Machine-learning estimates, not calculations

[estimated HSE06] 4H-silicon carbide in P63mc, As-Cl pair (As_C–Cl_C): binding energy (positive if they attract) (Fermi level at the valence band's top) = -1.27 eV